Estimates, from a fitted model

Columns: ML-estimated energy gap [electron volts]; ML-estimated shear modulus [gigapascals]; ML-estimated formation enthalpy [eV/atom]; ML-estimated hardness [GPa]
EuZnAsO0.3N0.7: 0.73 43.2 -1.1 5.3
Hf0.25S2Ti0.75: 0.79 28.1 -1.5 1.82
La0.1Eu1.9CuPb2S6O: 0.91 25.3 -1.3 2.20
Te3GaAgHg: 0.71 16.0 -0.25 1.20
Se4I2O15: 3.65 14.4 -0.56 2.62
FePSe: 0.29 122 -0.43 9.6
Er4HgAs4O: 0.65 42.1 -1.6 4.01
Li1.5As0.1Se1.5: 1.79 13.6 -1.0 1.44
Zr0.85Al0.15S3: 1.94 21.8 -1.4 3.28
Hg2KCl7: 3.56 6.0 -1.0 0.410
NiY2SrO5: 2.47 75 -3.1 7.7
Li2Zn(SeO3)2: 5.02 23.7 -1.5 2.99
Al0.77In0.23P0.22Sb0.78: 1.47 30.1 -0.30 4.04
AuTaCa2O6: 2.55 71 -2.6 8.0
K1.95Rb0.05MoO4: 4.72 12.3 -2.2 1.52
Ag1.9Li0.1SnSe3: 0.91 11.3 -0.30 1.19
TlBiAs2Se6: 0.97 13.1 -0.23 0.90
Li0.5GePb1.75Se3S: 1.41 15.2 -0.53 1.22
Cr2Ca2Rb3Br13: 2.16 7.3 -1.7 0.94
Rb0.6Cs0.4LuS2: 3.84 29.7 -2.1 2.25
Cs2AgBiI0.2Cl5.8: 2.68 9.5 -1.5 0.85
Ge0.1Sn0.9O2: 3.84 102 -2.0 12.4
Na0.96Sr0.04IO4: 3.58 14.5 -0.76 1.07
KAgSnSe3: 1.61 10.4 -0.64 1.03